Machine-learning estimates, not calculations

Crystal  System  Method  Remark  Result
wurtzite BeO  Te in place of one O atom paired with a Cr interstitial  ML-predicted HSE06  shallow levels aren't counted  depth of the +4/+3 level below the CBM 9.02 eV
wurtzite AlN  Mn_i interstitial beside Sn at an Al site  ML-predicted HSE06  shallow levels aren't counted  transition level below conduction band (0/-1) 1.21 eV